Throughout this document, values are a machine-learned model's estimates of what the named functional would produce, not calculations or measurements. Some random noise has been added.

[ML-predicted DFT-r2SCAN] The relaxed separation work (lower of the values for leaving the impurity on the film or on the substrate) for the Cr(110)/Sn-terminated Zr2SnC(0001) (211 MAX structure) junction incorporating 0.62 ML of Al (remark: not checked against measurements) is 2.0 J m-2.
Estimated relaxed work of separation (impurity left on the energetically preferred surface) for Co(0001) in contact with La2SiO5(100) (X1 oxyorthosilicate structure) across an interface containing C at an areal density of 2.9 nm^-2 (remark: this method failed a lab check: a work of adhesion's change between two substrates) (ML-predicted r²SCAN+rVV10): 1.26 J m-2.
We report the ML-predicted r²SCAN+rVV10 work of separation (relaxed separated slabs minus the joined interface, per unit area, with the impurity on its preferred side) for Ir(111) on O-terminated PtCoO2(0001) (delafossite structure) with S at 3/4 monolayer coverage between them (remark: this method has passed no lab check, and failed one on pairs that react) as 0.6 J m-2.
We consider a layer of Nb(110) on a substrate of Ti-terminated Ti5Si3(0001) (Mn5Si3 structure) with F impurities at 1.4e15 cm⁻² sandwiched between them (remark: not checked against measurements), for which the ML-predicted DFT-r2SCAN interfacial work of separation is about 1.1 J m-2.
With the ML-predicted r²SCAN+rVV10 functional, the relaxed work of adhesion for LaOBr(001) (matlockite structure) covered first with 8.2 atoms/nm² of Ti and then with Ag(111) (remark: this method failed a lab check: a work of adhesion's change between two substrates) works out to 0.69 J m-2.
Applied to SrO-terminated SrTiO3(001) (cubic perovskite structure) covered first with 4.0 atoms of Ti per square nanometre and then with Co(0001) (remark: this method failed a lab check: a work of adhesion's change between two substrates), ML-predicted r²SCAN+rVV10 gives the relaxed film-substrate work of separation as about 1.8 J m-2.
This section concerns the Ag(111)-on-Hf-terminated HfB2(0001) (aluminium diboride structure) interface carrying B at 0.56 monolayer coverage (remark: not checked against measurements), whose work of separation after relaxation in ML-predicted DFT-r2SCAN is 2.8 J m-2.
Property: relaxed separation work (lower of the values for leaving the impurity on the film or on the substrate); system: Mo(110) deposited over a sheet density of 4.8e14 B atoms per cm² on ScB2(10-11) (aluminium diboride structure) (remark: not checked against measurements); ML-predicted DFT-r2SCAN value: 4.2 J m-2.
Based on ML-predicted r²SCAN+rVV10, the relaxed separation work for Au(001) deposited over 2.9 C atoms per square nanometre on ScB2(10-11) (aluminium diboride structure) (remark: this method has passed no lab check, and failed one on pairs that react) is estimated at 2.1 J m-2.
At the ML-predicted r²SCAN+rVV10 level, the interfacial work of separation for TaSi2(11-21) (C40 structure) coated with Al(001), with B at a dose of 3.5e14 cm^-2 at the boundary (remark: this method has passed no lab check, and failed one on pairs that react) is about 2.4 J m-2.
When the Ni(001)/SrO-terminated SrTiO3(001) (cubic perovskite structure) stack with B at a dose of 9.2e14 cm^-2 between the layers (remark: not checked against measurements) is treated with ML-predicted DFT-r2SCAN, the interfacial work of separation (both surfaces relaxed, impurity retained by the one that binds it more strongly) is 2.07 J m-2.
Using ML-predicted DFT-r2SCAN, we find that the work of separation (relaxed, with the impurity staying on whichever surface gives the lower energy) for NiGe(111) (MnP structure) covered first with B at 2/3 monolayer coverage and then with Cu(111) (remark: not checked against measurements) is 1.9 J m-2.
For a film of Tl(0001) on W2C(101) (ζ-Fe2N structure) with 2.4e14 atoms/cm² of B at the interface (remark: not checked against measurements), the ML-predicted DFT-r2SCAN impurity-modified work of separation is 1.2 J m-2.
Note on the Cu(111)/In2O3(01-12) (corundum structure) stack with B at 0.43 monolayer coverage between the layers (remark: not checked against measurements): work of separation (relaxed, with the impurity staying on whichever surface gives the lower energy) with ML-predicted DFT-r2SCAN is 1.8 J m-2.
If ML-predicted DFT-r2SCAN is used for Cr(110) bonded to NbB(111) (CrB structure) with 6.5 F atoms per square nanometre in between (remark: not checked against measurements), the resulting relaxed separation energy per unit area is about 1.7 J m-2.
Modelling AlF3(01-12) (rhombohedral trifluoride structure) covered first with F at 12.5 atoms per nm² and then with Ta(110) (remark: not checked against measurements) with ML-predicted DFT-r2SCAN, one finds that the separation energy per unit area (after relaxation, impurity kept on the side that minimizes the energy) is about 1.0 J m-2.
When the Ta(110)/ZrO2-terminated BaZrO3(001) (cubic perovskite structure) stack with H at an areal density of 10.0 nm^-2 between the layers (remark: this method failed a lab check: a work of adhesion's change between two substrates) is treated with ML-predicted r²SCAN+rVV10, the relaxed film-substrate work of separation is 1.2 J m-2.
With the ML-predicted DFT-r2SCAN functional, the work of adhesion (energy per area to part the interface into relaxed surfaces, leaving the impurity where the energy is lower) for the Pb(111)-on-Hf-terminated HfB2(0001) (aluminium diboride structure) interface carrying 3.9e14 atoms/cm² of S (remark: not checked against measurements) works out to 0.87 J m-2.
